Estimated by a model fitted to DFT

Crystal & Method & Remark & Work of separation per unit area [J/m²] \\
\hline
BaNbO3(100)/ZnIn2Se4(001) stack & surrogate r2SCAN+rVV10 & this method failed a lab check: work of separation & 1.58 \\
YZn(110)/FePt(100) stack & surrogate r2SCAN+rVV10 & - & 3.59 \\
TmTl(100)/Mg2Si(111) stack & surrogate r2SCAN+rVV10 & this method failed a lab check: work of separation & 1.61 \\
CuAl(001)/Pd3Sn(100) stack & surrogate r2SCAN+rVV10 & - & 4.66 \\